Properties predicted by machine learning for real and hypothetical materials (not first-principles results)

Calculations on Zn on Mg's site in Mg3ZnTe4 (space group P-43m) (in the growth that favours it most) with ML-r2SCAN with HSE06 band edges (remark: further charges may be stable) yield a formation energy (EF = Eg/2) of 0.01 eV. With ML-r2SCAN with HSE06 band edges, we obtain for a Mg substitutional on Na (MgNa) in Na3InP2 (space group P2_1/c, no. 14) (defect formation energy minimized over growth conditions) (remark: further charges may be stable) a formation energy (EF = Eg/2) of 0.39 eV. With ML-r2SCAN+rVV10 with HSE06 band edges, we obtain for a F substitutional on S (FS) in Sr2OS (space group R-3m, no. 166) (defect formation energy minimized over growth conditions) (remark: further charges may be stable) a formation energy (EF = Eg/2) of -0.61 eV. Calculations on a Zr substitutional on Al (Zr_Al) in Sr2AlVO6 (space group Fm-3m, no. 225) (defect formation energy minimized over growth conditions) with ML-r2SCAN with HSE06 band edges (remark: further charges may be stable) yield a formation energy (EF = Eg/2) of -0.57 eV. Calculations on an O substitutional on N (ON) in YWN3 (space group C2/c, no. 15) (defect formation energy minimized over growth conditions) with ML-r2SCAN with HSE06 band edges (remark: further charges may be stable) yield a formation energy (EF = Eg/2) of 0.19 eV. Calculations on Zr on Y's site in Y2ZnS4 (space group Pnma) (in the growth that favours it most) with ML-r2SCAN with HSE06 band edges (remark: further charges may be stable) yield a formation energy (EF = Eg/2) of -0.10 eV. With ML-r2SCAN with HSE06 band edges, we obtain for a Sn vacancy (VSn) in Pb7SnTe8 (space group Fm-3m, no. 225) (defect formation energy minimized over growth conditions) (remark: further charges may be stable) a formation energy (EF = Eg/2) of -0.47 eV. Calculations on a Nd substitutional on Cd (NdCd) in Cd2ZnTe3 (space group Cc, no. 9) (defect formation energy minimized over growth conditions) with ML-r2SCAN+rVV10 with HSE06 band edges (remark: further charges may be stable) yield a formation energy (EF = Eg/2) of 1.35 eV. With an ML model of the study of a defect (r2SCAN+rVV10, against HSE06's band edges), we obtain for an As substitutional on Se (AsSe) in NbSe2Cl2 (space group P-1, no. 2) (remark: further charges may be stable) a formation energy of the defect with the Fermi level at mid-gap, under growth conditions that favour it of 0.81 eV. Calculations on H at an interstitial site (H_i) in ScInO3 (space group R3c, no. 161) with an ML model of the study of a defect (r2SCAN, against HSE06's band edges) (remark: further charges may be stable) yield a formation energy of the defect with the Fermi level at mid-gap, under growth conditions that favour it of 0.30 eV. With an ML model of the study of a defect (r2SCAN, against HSE06's band edges), we obtain for a W substitutional on Ta (WTa) in La3TaO7 (space group Cmcm, no. 63) (remark: further charges may be stable) a formation energy of the defect with the Fermi level at mid-gap, under growth conditions that favour it of -0.40 eV. With ML-r2SCAN with HSE06 band edges, we obtain for S on Se's site in Ag2Ga2SeS3 (space group C2) (in the growth that favours it most) (remark: further charges may be stable) a formation energy (EF = Eg/2) of -0.04 eV. Calculations on an Al substitutional on Sb (AlSb) in ScSbSe3 (space group P2_1/m, no. 11) (defect formation energy minimized over growth conditions) with ML-r2SCAN+rVV10 with HSE06 band edges (remark: further charges may be stable) yield a formation energy (EF = Eg/2) of 0.34 eV. Calculations on a F-on-Se antisite defect (FSe) in BaAuSeF (space group Cmme, no. 67) (defect formation energy minimized over growth conditions) with ML-r2SCAN with HSE06 band edges (remark: further charges may be stable) yield a formation energy (EF = Eg/2) of 1.58 eV. With ML-r2SCAN with HSE06 band edges, we obtain for a Mn-on-Pb antisite defect (MnPb) in Pb8MnZr7O24 (space group Pm-3m, no. 221) (defect formation energy minimized over growth conditions) (remark: further charges may be stable) a formation energy (EF = Eg/2) of 1.19 eV. With ML-r2SCAN+rVV10 with HSE06 band edges, we obtain for a N substitutional on Te (NTe) in GaTe (space group C2/m, no. 12) (defect formation energy minimized over growth conditions) (remark: further charges may be stable) a formation energy (EF = Eg/2) of 1.75 eV.